Neural-network predictions for materials that may not exist

[ML-DFT (r2SCAN)] LaIrZn2 [Cmcm]: R(550 nm) = 53.5 %
[ML-DFT (r2SCAN)] La5Cu2Au3Al15 [I4mm]: R(550 nm) = 57.6 %
[ML-r²SCAN+rVV10] Sn6Ge5TeSe3S5 [C2/m]: R(550 nm) = 55.0 %
[ML-r²SCAN+rVV10] La3Ce3SiGeP4 [P4]: R(550 nm) = 34.3 %
[ML-DFT (r2SCAN)] Ca2NiPtGe2 [P-4m2]: R(550 nm) = 44.8 %
[ML-DFT (r2SCAN)] Sc5GaRu4 [P4/mmm]: R(550 nm) = 44.1 %
[ML-DFT (r2SCAN)] SrFe2Ge2C [P4/mmm]: R(550 nm) = 45.7 %
[ML-DFT (r2SCAN)] MgCoNi [Imma]: R(550 nm) = 62.9 %
[ML-DFT (r2SCAN)] Sr3Ag8Zn3 [C2/m]: R(550 nm) = 73.5 %
[ML-DFT (r2SCAN)] La11Zn6Fe6Ni3 [Pmm2]: R(550 nm) = 57.8 %
[ML-DFT (r2SCAN)] Tm5Ge2Sn5 [C2/m]: R(550 nm) = 54.1 %
[ML-DFT (r2SCAN)] Rh3SnBi2 [P6/mmm]: R(550 nm) = 53.9 %